Compound & Symmetry & Functional & Remark & Minimum lattice thermal conductivity κ_min [W/(m K)] \\
\hline
CoNiAu & #12 & ML-r2SCAN meta-GGA & probably metallic, and in good metals electrons carry most of the heat & 0.824 \\
C10H15N3OSe & #2 & ML-r²SCAN+rVV10 & - & 0.94 \\
Mg2Pt4AlGe & #38 & ML-r2SCAN meta-GGA & probably metallic, and in good metals electrons carry most of the heat & 0.737 \\
MnHf2Ni2B2N3 & #139 & ML-r2SCAN meta-GGA & probably metallic, and in good metals electrons carry most of the heat & 1.75 \\
AlGaBi2Se2Cl8 & #29 & ML-r²SCAN+rVV10 & - & 0.341 \\
NbMg5 & #65 & ML-r2SCAN meta-GGA & probably metallic, and in good metals electrons carry most of the heat & 0.91 \\
SrIr4P3 & P4/mmm & ML-r2SCAN meta-GGA & probably metallic, and in good metals electrons carry most of the heat & 0.773 \\
CdMnIn4Se8 & #81 & ML-r²SCAN+rVV10 & - & 0.404 \\
LaLu3S6 & P21/m & ML-r2SCAN meta-GGA & - & 0.661 \\
Ba3(AsO)2(SeO4)4 & P-1 & ML-r2SCAN meta-GGA & - & 0.691 \\
Ca2BiAl7 & #147 & ML-r2SCAN meta-GGA & probably metallic, and in good metals electrons carry most of the heat & 0.734 \\
PbLu2O4 & #227 & ML-r2SCAN meta-GGA & - & 0.657 \\
Sb3AsTe6 & #11 & ML-r2SCAN meta-GGA & - & 0.255 \\
Au4In2GaAl & #69 & ML-r2SCAN meta-GGA & probably metallic, and in good metals electrons carry most of the heat & 0.408 \\
Pt2GaAg3 & #99 & ML-r2SCAN meta-GGA & probably metallic, and in good metals electrons carry most of the heat & 0.643 \\
Ta4SnGe2P & #187 & ML-r2SCAN meta-GGA & probably metallic, and in good metals electrons carry most of the heat & 0.803 \\